Predictions of a model fitted to DFT for materials that may not exist:

[ML-r²SCAN+rVV10] K(110)/β-gallia-type Ga2O3(010) (remark: this method failed a lab check): work of separation W_sep = 1.26 J m-2
[ML-r²SCAN+rVV10 with HSE06 band edges] rhombohedral RbHoSe2(11-20) with a cubic SrTiO3(110) overlayer (remark: 4f levels left out): valence band offset of SrTiO3 with respect to RbHoSe2 = -2.37 eV